Estimated by a model fitted to DFT

{"formula": "GaAs", "case": "(V_As + Niᵢ) complex", "xc": "ML-estimated HSE06", "remark": "shallow levels aren't counted", "acceptor level (0/-1) above E_v [eV]": 0.77}
{"formula": "β-Ga₂O₃", "sg": "C2/m", "case": "(As_Ga + Mo_Ga) complex", "xc": "ML-predicted HSE06", "remark": "shallow levels aren't counted", "double donor level (+2/+1) above E_v [eV]": 2.58}
{"formula": "monoclinic HfO₂", "sg": "P2₁/c", "case": "(Cu_Hf + Fᵢ) complex", "xc": "surrogate HSE06", "remark": "shallow levels aren't counted", "acceptor level (0/-1) above E_v [eV]": 0.97}
{"formula": "2H-WS₂", "sg": "P6₃/mmc", "case": "(Ni_W + Hᵢ) complex", "xc": "surrogate HSE06", "remark": "shallow levels aren't counted", "double acceptor level (-1/-2) above E_v [eV]": 1.17}
{"formula": "C", "sg": "Fd-3m", "case": "N on C's site next to interstitial Li", "xc": "estimated HSE06", "remark": "shallow levels aren't counted", "donor level (+1/0) above E_v [eV]": 2.31}
{"formula": "GaP", "case": "(Fe_Ga + La_Ga) complex", "xc": "estimated HSE06", "remark": "shallow levels aren't counted", "donor level (+1/0) above E_v [eV]": 0.01}
{"formula": "wurtzite GaN", "sg": "P63mc", "case": "Li on Ga's site next to W on Ga's site", "xc": "ML-HSE06", "remark": "shallow levels aren't counted", "acceptor level (0/-1) above E_v [eV]": 2.8}
{"formula": "2H-WSe2", "sg": "P63/mmc", "case": "Ag on W's site next to Li on W's site", "xc": "ML-estimated HSE06", "remark": "shallow levels aren't counted", "double acceptor level (-1/-2) above E_v [eV]": 0.79}
{"formula": "α-Al2O3", "sg": "R-3c", "case": "Na on Al's site next to S on O's site", "xc": "estimated HSE06", "remark": "shallow levels aren't counted", "double acceptor level (-1/-2) above E_v [eV]": 2.97}
{"formula": "AlN", "case": "(Fe_Al + V_N) complex", "xc": "ML-HSE06", "remark": "shallow levels aren't counted", "double donor level (+2/+1) above E_v [eV]": 1.16}
{"formula": "rhombohedral LaAlO3", "sg": "R-3c", "case": "Mn on Al's site next to Sb on Al's site", "xc": "ML-estimated HSE06", "remark": "shallow levels aren't counted", "transition level (+4/+3) above E_v [eV]": 0.48}
{"formula": "CuAu-I ordered InGaAs2", "sg": "P-4m2", "case": "vacancy of Ga next to interstitial Cu, an ordered alloy", "xc": "ML-estimated HSE06", "remark": "shallow levels aren't counted", "double acceptor level (-1/-2) above E_v [eV]": 0.2}
{"formula": "low quartz (SiO₂)", "case": "(Nb_Si + Kᵢ) complex", "xc": "ML-predicted HSE06", "remark": "shallow levels aren't counted", "double donor level (+2/+1) above E_v [eV]": 3.5}
{"formula": "wurtzite BeO", "sg": "P6₃mc", "case": "(C_Be + Ta_Be) complex", "xc": "surrogate HSE06", "remark": "shallow levels aren't counted", "transition level (-3/-4) above E_v [eV]": 9.29}
{"formula": "β-Si₃N₄", "sg": "P6₃/m", "case": "(Ti_Si + Zn_Si) complex", "xc": "surrogate HSE06", "remark": "shallow levels aren't counted", "triple acceptor level (-2/-3) above E_v [eV]": 4.91}
{"formula": "zinc-blende Si₀.₅Ge₀.₅", "sg": "F-43m", "case": "(C_Si + Cuᵢ) complex, modeled as an ordered alloy", "xc": "ML-estimated HSE06", "remark": "shallow levels aren't counted", "acceptor level (0/-1) above E_v [eV]": 0.88}